A neutral Se-site vacancy in Ba1 C1 Pb1 Se1 Te1 (#156) (Se-rich growth conditions) was studied in ML-r²SCAN, where its defect formation energy equals 3.21 eV.
Within ML-r²SCAN, a neutral O-site vacancy in Bi6 Fe1 Nb3 O18 (#1) (O-rich growth conditions) is found to have a defect formation energy of 3.53 eV.
Within ML-PBEsol, a neutral N vacancy in LuTaN2 (P63/mmc) (N-rich) is found to have a defect formation energy of 4.54 eV.
Within ML-r²SCAN, a neutral H-site vacancy in H1 Hf1 Na1 O4 Zn1 (#31) (H-rich growth conditions) is found to have a defect formation energy of 2.22 eV.
Within ML-r²SCAN, a neutral O-site vacancy in yttrium oxysulphide (Y2O2S) (#139) (O-rich growth conditions) is found to have a defect formation energy of 6.75 eV.
Within ML-r²SCAN, a neutral Li vacancy in LiBaPt (P4/nmm) (Li-rich) is found to have a defect formation energy of 1.06 eV.
A neutral O-site vacancy in Fe1 O56 P16 W7 (#2) (O-rich growth conditions) was studied in ML-r²SCAN+U, where its defect formation energy equals 4.04 eV.
A neutral O-site vacancy in Ba3 O1 Sn1 (#221) (O-rich growth conditions) was studied in ML-r²SCAN, where its defect formation energy equals 6.75 eV.
A neutral C vacancy in V4GeC2 (Fmm2) (C-rich) was studied in ML-r²SCAN, where its defect formation energy equals 1.79 eV.
Within ML-r²SCAN, a neutral Si-site vacancy in Mn2 O21 Pb7 Si6 (#155) (Si-rich growth conditions) is found to have a defect formation energy of 9.80 eV.
Within ML-r²SCAN, a neutral S-site vacancy in Li10 Np3 S20 Tl1 V6 (#44) (S-rich growth conditions) is found to have a defect formation energy of 2.41 eV.
A neutral O-site vacancy in Fe1 O4 Tc1 Zn1 (#63) (O-rich growth conditions) was studied in ML-r²SCAN, where its defect formation energy equals 4.18 eV.
A neutral Ag-site vacancy in Ag2 Ba1 Ga2 O8 Zn3 (#1) (Ag-rich growth conditions) was studied in ML-r²SCAN, where its defect formation energy equals 0.83 eV.
Within ML-r²SCAN+U, a neutral Ir-site vacancy in Co4 Ge2 Ir2 Mg2 O15 (#1) (Ir-rich growth conditions) is found to have a defect formation energy of 2.77 eV.
A neutral Co-site vacancy in Co4 Hf1 Mg1 (#216) (Co-rich growth conditions) was studied in ML-r²SCAN, where its defect formation energy equals 1.45 eV.
Within ML-r²SCAN, a neutral Si-site vacancy in Rh2 Si1 (#62) (Si-rich growth conditions) is found to have a defect formation energy of 3.66 eV.